Approximate values: calculated results with some random noise added.

With exchange and correlation described by approximate hybrid DFT (HSE06), the binding energy (positive if they attract) (between neutral defects) for F in an interstitial position neighboring a F-on-O substitution in bixbyite In2O3 (Ia-3, cubic) (remark: F_i can rearrange into a lower defect) is 2.61 eV.
With exchange and correlation described by approximate hybrid DFT (HSE06), the binding energy (positive if they attract) (between neutral defects) for the Mo vacancy neighboring a Re-on-Mo substitution in molybdenite (MoS2) (P63/mmc, hexagonal) (remark: the donor level of Re_Mo is probably too deep) is 1.64 eV.
The approximate hybrid DFT (HSE06) value of the binding energy (positive if they attract) (between neutral defects) for the O vacancy neighboring a Zn-on-Ga antisite defect in ZnGaInO4 (P2/m, monoclinic, chemically ordered alloy) is about 2.58 eV.
With approximate hybrid DFT (HSE06), the binding energy (positive if they attract) (between neutral defects) for the O vacancy neighboring a F-on-O substitution in zircon-type ZrSiO4 is 1.1 eV.
The approximate hybrid DFT (HSE06) value of the binding energy (positive if they attract) (between neutral defects) for a Zn-on-In substitution neighboring a Si-on-In substitution in zinc-blende InP (F-43m, cubic) is about 1.75 eV.
For a system consisting of a Ti-on-Hf substitution neighboring a S-on-O substitution in monoclinic HfO2, the approximate hybrid DFT (HSE06) binding energy (positive if they attract) (between neutral defects) is 1.1 eV.
If you need the binding energy (positive if they attract) (between neutral defects) for a Sc-on-Hf substitution neighboring an Al-on-Hf substitution in ferroelectric orthorhombic HfO2 (remark: the host may rearrange around Al_Hf–Sc_Hf(0)), approximate hybrid DFT (HSE06) gives about 1.14 eV.
If approximate hybrid DFT (HSE06) is used for a S-on-O substitution neighboring a Ga-on-Si substitution in low quartz (SiO2), the resulting binding energy (positive if they attract) (between neutral defects) is about 2.46 eV.
Estimated binding energy (positive if they attract) (between neutral defects) for a Si-on-Al substitution neighboring a N-on-O substitution in theta-Al2O3 (approximate hybrid DFT (HSE06)): 5.56 eV.
In the case of C on O's site next to N on O's site in HfZrO4 (Pc, an ordered alloy) (remark: a level of C_O–N_O may be missing), the binding energy (positive if they attract) (between neutral defects) from approximate hybrid DFT (HSE06) is 2.66 eV.
The binding energy (positive if they attract) (between neutral defects) obtained with approximate hybrid DFT (HSE06) for N on O's site next to Si on Ge's site in rutile GeO2 (P42/mnm) is about -0.1 eV.
Approximate hybrid DFT (HSE06) binding energy (positive if they attract) (between neutral defects) for Ge on Si's site next to interstitial F in diamond cubic Si (Fd-3m): about 0.12 eV.
The approximate hybrid DFT (HSE06) number for the binding energy (positive if they attract) (between neutral defects) of N on S's site next to Nb on W's site in 2H-WS2 (P63/mmc) is 0.0 eV.
Going by approximate hybrid DFT (HSE06), the binding energy (positive if they attract) (between neutral defects) for the Hf vacancy neighboring a Si-on-Hf substitution in ZrHfO4 (Pc, monoclinic, chemically ordered alloy) (remark: the host may rearrange around Si_Hf–v_Hf(0); v_Hf(0) can rearrange into a lower defect; the host may rearrange around v_Hf(0); v_Hf can rearrange into a lower defect) should be about 0.66 eV.
Approximate hybrid DFT (HSE06) predicts the binding energy (positive if they attract) (between neutral defects) for a Na-on-Sr substitution neighboring an Al-on-Ti substitution in tetragonal TiSrO3 (I4/mcm, tetragonal) (remark: sensitive to the host's soft mode; the perfect host can distort, which the reference lacks; the host may rearrange around Al_Ti–Na_Sr(0)) to be about 0.42 eV.
